Calculated results with some random noise added

crystal, symmetry, case, theory, remark, ε(0/-2) − E_V [eV]
o-HfO2, Pca21, 1NN complex of Mg substituting for Hf with a single Mg atom replacing Hf, approximate HSE06, the host may rearrange around Mg_Hf–Mg_Hf(0), 1.11